a-SiYLaPOx (Si:Y:La:P = 74:16:6:4) by ML-r2SCAN+rVV10 (remark: a learned potential made the glass) => mass per unit volume 3.03 g/cm^3
a-NbGaOx (Nb:Ga = 95:5) by ML-r2SCAN+rVV10 (remark: a learned potential made the glass) => mass per unit volume 4.12 g/cm^3
a-SnSrPbOx (Sn:Sr:Pb = 47:27:26) by ML-r2SCAN+rVV10 (remark: a learned potential made the glass) => mass per unit volume 6.43 g/cm^3
a-MgTaOx (Mg:Ta = 85:15) by ML-r2SCAN+rVV10 (remark: a learned potential made the glass) => mass per unit volume 4.37 g/cm^3
a-La-Al-O-N (cation ratio La:Al = 90:10, N/(N+O) = 0.07) by ML-r2SCAN+rVV10 (remark: a learned potential made the glass) => mass per unit volume 6.01 g/cm^3
W–Ti metallic glass (73 at.% W and 27 at.% Ti) by ML-r2SCAN (remark: a learned potential made the glass) => mass per unit volume 14.96 g/cm^3
a-SnZnGaOx (Sn:Zn:Ga = 43:35:22) by ML-r2SCAN+rVV10 (remark: a learned potential made the glass) => mass per unit volume 6.09 g/cm^3
a-SiBBiOx (Si:B:Bi = 47:33:20) by ML-r2SCAN+rVV10 (remark: a learned potential made the glass) => mass per unit volume 3.65 g/cm^3
a-Fe–Si–P (52 at.% Fe, 25 at.% Si and 23 at.% P) by ML-r2SCAN (remark: a learned potential made the glass) => mass per unit volume 6.07 g/cm^3
a-ZrYOx (Zr:Y = 74:26) by ML-r2SCAN+rVV10 (remark: a learned potential made the glass) => mass per unit volume 5.44 g/cm^3
Zr–Ti–Si metallic glass (55 at.% Zr, 14 at.% Ti and 31 at.% Si) by ML-r2SCAN (remark: a learned potential made the glass) => mass per unit volume 5.61 g/cm^3
Fe–Co–B metallic glass (73 at.% Fe, 18 at.% Co and 9 at.% B) by ML-r2SCAN (remark: a learned potential made the glass) => mass per unit volume 7.71 g/cm^3
Mg–Ta–Ni–B metallic glass (43 at.% Mg, 27 at.% Ta, 16 at.% Ni and 14 at.% B) by ML-r2SCAN (remark: a learned potential made the glass) => mass per unit volume 6.96 g/cm^3
a-Al–Te–Se (7 at.% Al, 70 at.% Te and 23 at.% Se) by ML-r2SCAN+rVV10 (remark: a learned potential made the glass) => mass per unit volume 5.30 g/cm^3
a-Sn–As–Sb (30 at.% Sn, 12 at.% As and 58 at.% Sb) by ML-r2SCAN+rVV10 (remark: a learned potential made the glass) => mass per unit volume 6.27 g/cm^3
Co–Fe–Nb–Zr metallic glass (47 at.% Co, 32 at.% Fe, 12 at.% Nb and 9 at.% Zr) by ML-r2SCAN (remark: a learned potential made the glass) => mass per unit volume 8.24 g/cm^3
Ni–Co–Sr metallic glass (68 at.% Ni, 20 at.% Co and 12 at.% Sr) by ML-r2SCAN (remark: a learned potential made the glass) => mass per unit volume 7.52 g/cm^3
a-AlMgSiOx (Al:Mg:Si = 72:18:10) by ML-r2SCAN+rVV10 (remark: a learned potential made the glass) => mass per unit volume 3.02 g/cm^3
a-Si-B-O-N (cation ratio Si:B = 76:24, N/(N+O) = 0.48) by ML-r2SCAN+rVV10 (remark: a learned potential made the glass) => mass per unit volume 2.51 g/cm^3
Fe–Zr–B metallic glass (61 at.% Fe, 14 at.% Zr and 25 at.% B) by ML-r2SCAN (remark: a learned potential made the glass) => mass per unit volume 7.06 g/cm^3
amorphous Ni76Al24 oxynitride with 70% N by ML-r2SCAN+rVV10 (remark: a learned potential made the glass) => mass per unit volume 5.11 g/cm^3
a-Al–Sn–Te (13 at.% Al, 9 at.% Sn and 78 at.% Te) by ML-r2SCAN+rVV10 (remark: a learned potential made the glass) => mass per unit volume 5.47 g/cm^3
amorphous Sn61Hf30In9 oxide by ML-r2SCAN+rVV10 (remark: a learned potential made the glass) => mass per unit volume 7.45 g/cm^3
amorphous germanium zirconium oxide (Zr/(Ge+Zr) = 0.43) by ML-r2SCAN+rVV10 (remark: a learned potential made the glass) => mass per unit volume 4.66 g/cm^3
amorphous Ag3Bi24Te73 by ML-r2SCAN+rVV10 (remark: a learned potential made the glass) => mass per unit volume 6.34 g/cm^3
a-ZrGaOx (Zr:Ga = 95:5) by ML-r2SCAN+rVV10 (remark: a learned potential made the glass) => mass per unit volume 5.51 g/cm^3
a-Si–Te–S (28 at.% Si, 47 at.% Te and 25 at.% S) by ML-r2SCAN+rVV10 (remark: a learned potential made the glass) => mass per unit volume 3.72 g/cm^3
a-SnZnGeOx (Sn:Zn:Ge = 45:32:23) by ML-r2SCAN+rVV10 (remark: a learned potential made the glass) => mass per unit volume 5.85 g/cm^3
W–Ni–Zr metallic glass (52 at.% W, 45 at.% Ni and 3 at.% Zr) by ML-r2SCAN (remark: a learned potential made the glass) => mass per unit volume 15.18 g/cm^3
a-HfSiCaOx (Hf:Si:Ca = 55:39:6) by ML-r2SCAN+rVV10 (remark: a learned potential made the glass) => mass per unit volume 6.16 g/cm^3
amorphous Ag75Al25 oxide by ML-r2SCAN+rVV10 (remark: a learned potential made the glass) => mass per unit volume 6.44 g/cm^3
amorphous Hf63Sb21Ti11Al5 oxide by ML-r2SCAN+rVV10 (remark: a learned potential made the glass) => mass per unit volume 7.83 g/cm^3